Surrogate-model predictions

{"formula": "monoclinic HfO2", "sg": "P21/c", "case": "Ca on Hf's site next to interstitial K", "xc": "estimated DFT-HSE06", "remark": "shallow levels aren't counted", "charge-state transition level (+/-) referenced to the VBM [eV]": 1.01}
{"formula": "4H-SiC", "case": "Mg–Bi complex (MgSi–BiSi)", "xc": "ML-DFT-HSE06", "remark": "shallow levels aren't counted", "charge-state transition level (0/-) referenced to the VBM [eV]": 0.75}
{"formula": "monoclinic Ga₂O₃", "case": "Cu–As complex (CuGa–AsGa)", "xc": "ML-predicted DFT-HSE06", "remark": "shallow levels aren't counted", "charge-state transition level (2+/+) referenced to the VBM [eV]": 0.99}